Estimates, from a fitted model

Columns: ML-estimated band gap [electron volts]; ML-estimated Young's modulus [GPa]; ML-estimated formation energy [eV atom⁻¹]; ML-estimated Debye temperature [K]
CuGa₀.₁In₀.₉Se₂, 1.06 60 -0.52 226
NaGdTe₂, 2.13 44 -1.5 186
Zn₀.₆Cu₀.₄F₂ (space group P4₂/mnm, tetragonal), 4.65 90 -2.3 397
ZnAg₂GeS₄, 2.54 56 -0.49 254
Ca₁₅TiSe₅S₁₂, 2.98 90 -2.3 371
PSBr, 2.75 20 -0.36 165
ClTaWO₆ (space group Fd3̄m, cubic), 3.35 79 -2.2 272
K2MgSn3Se8 (space group P212121), 1.92 26 -0.8 163